Estimates, from a fitted model

Columns: ML-estimated band gap [eV]; ML-estimated volume per atom [Å³]; ML-estimated temperature of fusion [K]
SnTeRh: 0.60 21.8 1465
Sc5TlS8: 1.8 21.6 1711
Cs3FeGe3Cl11: 2.5 30.5 587
Cr3InNbO18Sr5: 2.3 14.62 1400
RbSiSe3: 2.3 30.3 848
Al0.12Pt0.0304Ga0.3496In0.5P: 1.9 22.7 1295
Rb4MgP2: 1.2 38.8 931
Cs4Mg0.01Hg0.99HSe4O0.5: 1.8 35.2 735